At the ML-r2SCAN+rVV10 with HSE06 band edges level, As(Se) in Ca₂Bi₂Se₅ [P3̄m1] (growth conditions giving the lowest defect formation energy) (remark: further charges may be stable) shows a formation energy with Fermi level in mid gap of 0.52 eV.
At the ML-DFT-r2SCAN level, PtSn₂Ba [I4̄m2] shows a predicted band gap of 0.00 eV.
At the ML-r2SCAN+rVV10 with HSE06 band edges level, orthorhombic SrCO₃(001) with an orthorhombic Si₂N₂O(110) overlayer, coincidence cell 2 shows a valence offset (film less substrate) of 1.48 eV.
At the ML-BEEF-vdW, on RPBE's structures level, Ti₅ZnGe₃(101̄0) [P6₃/mcm] shows an adsorption energy of H by BEEF-vdW of -0.95 eV.
According to ML-r2SCAN+rVV10, amorphous germanium-silicon-antimony (51 at.% Ge, 36 at.% Si and 13 at.% Sb) (remark: a learned potential made the glass) has a formation energy of 0.19 eV/atom.
According to ML-DFT-r2SCAN, dilute-limit Sn incorporation in bcc magnesium has a heat of solution from its element of -0.33 eV.
At the ML-DFT-HSE06 level, In on Hg's site in AgHg2InTe4 [I-42m] (remark: further charges may be stable) shows a transition level above valence band (+1/0) of 0.48 eV.
At the ML-r2SCAN+rVV10 level, Y₃FeO(110) [Ama2] shows a work function of 3.08 eV.